Neural-network predictions for real and hypothetical materials (not simulated directly)

Calculations on SmCu(CN2)2 (space group Pbcn) with ML-HSE06 (remark: 4f levels left out) yield an estimated bandgap of 3.67 eV.
Calculations on RbEuPO<sub>4</sub> (space group Pnma) (temperature: 300) with ML-r2SCAN yield an average LTC at 300 K excluding isotope scattering, from r2SCAN Boltzmann transport calculations of 1.14 W/(m·K).
With ML-r2SCAN, we obtain for the (001) surface of Ag4TiS4 (space group I-42m) an IP of 6.00 eV.
With ML-r2SCAN+rVV10 with HSE06 band edges, we obtain for Se vacancy in LiAlSe2 (space group Pna21) (remark: further charges may be stable) a (0/-1) level relative to the valence band maximum of 3.52 eV.
Calculations on Pa-3 MgTe2(100) on P-3m1 MgBr2(0001) with ML-r2SCAN+rVV10 (remark: this method failed a lab check) yield an ideal work of separation (W<sub>sep</sub>) of 0.18 J/m^2.
Calculations on ZrGe<sub>3</sub>O<sub>8</sub> (space group P2/c) with ML-r2SCAN yield a bulk modulus of 238 GPa.
With ML-r2SCAN, we obtain for the (001) surface of Pb5Zr4TiO15 (space group P1) (from the bulk band edges) an IP of 5.26 eV.
With ML-r2SCAN with HSE06 band edges, we obtain for an YAs/4H-SiC(0001) Schottky contact (remark: this method failed a lab check) a φ<sub>Bn</sub> of 1.62 eV.
Calculations on ordered In<sub>7.5</sub>Al<sub>1.5</sub>Sn (space group R-3) with ML-r2SCAN yield a shear modulus of elasticity of 7.5 GPa.
With ML-HSE06, we obtain for carbon substituting for oxygen in Al<sub>2</sub>O<sub>3</sub> (space group C2/m) (remark: further charges may be stable) a (0/-1) level relative to the valence band maximum of 3.83 eV.
Calculations on CuSiF<sub>6</sub> (space group R-3) with ML-r2SCAN+U and HSE06 yield an ε<sub>∞</sub> of 2.10.
Calculations on Ni<sub>4</sub>Cu<sub>4</sub>Mn (space group I4/mmm) with ML-r2SCAN yield a shear modulus of elasticity of 72 GPa.
Calculations on PbSnO<sub>3</sub> (space group I4/m) with ML-HSE06 yield an estimated bandgap of 3.00 eV.
With ML-r2SCAN+rVV10 and HSE06, we obtain for C<sub>18</sub>H<sub>15</sub>NO<sub>5</sub> (space group Cc) an ε(0) of 4.00.
With ML-r2SCAN, we obtain for Y<sub>2</sub>InNbO<sub>7</sub> (space group Imma) a valence-band hole effective mass of 1.43 m_0.
Calculations on BaZrSiTe<sub>4</sub>SeS<sub>6</sub> (space group P-1) with ML-HSE06 yield an ε<sub>∞</sub> of 7.39.
With ML-r2SCAN+rVV10, we obtain for amorphous Ba<sub>59</sub>Al<sub>18</sub>As<sub>17</sub>Sb<sub>6</sub> alloy (remark: a learned potential made the glass) a ΔE<sub>form</sub> of -0.66 eV per atom.
With ML-r2SCAN, we obtain for Ca<sub>10</sub>P<sub>2</sub>Se<sub>7</sub> (space group Pnnm) an estimated bandgap of 1.54 eV.
With ML-r2SCAN+rVV10, we obtain for Bi<sub>2</sub>TeO<sub>5</sub>(100)/CuInTe<sub>2</sub>(110), fit 2 (remark: this method failed a lab check) an ideal work of separation (W<sub>sep</sub>) of 0.34 J/m^2.
With ML-r2SCAN, we obtain for Ca<sub>3</sub>Ni<sub>2</sub>O<sub>4</sub>Br<sub>2</sub> (space group I4/mmm) (remark: without LO-TO splitting) a highest-frequency Γ mode without LO–TO splitting of 592 cm^-1.
With ML-r2SCAN, we obtain for amorphous SiO2/HfO2 with an oxide layer of 50% Ga and 50% Tl (remark: a learned potential made the glass; this method failed a lab check; the HfO2 is largely crystalline) a V<sub>t</sub> shift of -0.747 V.
With ML-r2SCAN+rVV10 with HSE06 band edges, we obtain for NiAl(110)/CaWO<sub>4</sub>(001) a φ<sub>Bn</sub> of 1.07 eV.
With ML-HSE06, we obtain for a-Ge<sub>7</sub>Si<sub>15</sub>Te<sub>42</sub>S<sub>36</sub> (remark: a learned potential made the glass) an estimated electronic band gap ignoring tail states of 1.85 eV.
With ML-r2SCAN+rVV10, we obtain for Pt<sub>3</sub>Sn(111)/Al-terminated Ta<sub>2</sub>AlC(0001) (remark: this method failed a lab check) a separation work of 3.89 J/m^2.
Calculations on a neutral antimony vacancy in Gd<sub>3</sub>Ge<sub>2</sub>Sb<sub>3</sub>O<sub>14</sub> (space group R-3m) (μ_Sb at the Sb-rich limit) with ML-r2SCAN+U yield a defect formation enthalpy ΔH<sub>f</sub> of 3.32 eV.
Calculations on the (001) surface of Fe11Co5 (space group P4/mmm) with ML-r2SCAN yield a surface energy of 2.79 J/m^2.
With ML-r2SCAN+rVV10, we obtain for Ga(010)/Sn-terminated Zr<sub>2</sub>SnC(0001) (remark: this method failed a lab check) a separation work of 1.86 J/m^2.
With ML-r2SCAN, we obtain for a TiNi<sub>3</sub>/Si(001) Schottky contact, with segregated Bi an interface energy per unit area of 0.81 J/m^2.
Calculations on amorphous Ni<sub>50</sub>Ir<sub>26</sub>P<sub>24</sub> alloy with ML-r2SCAN (remark: a learned potential made the glass) yield a ΔE<sub>form</sub> of -0.26 eV per atom.
Calculations on a-(SiO<sub>2</sub>)<sub>0.667</sub>(La<sub>2</sub>O<sub>3</sub>)<sub>0.14</sub>(Sc<sub>2</sub>O<sub>3</sub>)<sub>0.1</sub>(Y<sub>2</sub>O<sub>3</sub>)<sub>0.093</sub> with ML-r2SCAN (remark: a learned potential made the glass) yield an estimated E<sub>g</sub> including tail states of 4.52 eV.
Calculations on ZnGa2S4 (space group I-4) with ML-r2SCANh yield an estimated bandgap of 3.65 eV.
With ML-r2SCAN, we obtain for a PtTe/InAlAs<sub>2</sub>(110) Schottky contact an interface energy per unit area of 0.45 J/m^2.